Estimates from a network trained on simulations for known or invented materials (not first-principles results)

When Se14H18O4 (P2_1) is calculated with ML-r²SCAN+rVV10, the effective mass of electrons is 2.23 m_0.
When Cu3K5O12F (P6_3) is calculated with ML-r²SCAN+U, the effective mass of electrons is 10.9 m_0.